Surrogate-model predictions for real and hypothetical materials (not calculations)

* GaSb<sub>3</sub>Sr<sub>3</sub> [Cmce, orthorhombic], antimony on the gallium site, Δμ at the growth limit of lowest defect ΔH<sub>f</sub>: ML-r2SCAN+rVV10 with HSE06 band edges (remark: further charges may be stable) formation energy with Fermi level in mid gap 1.46 eV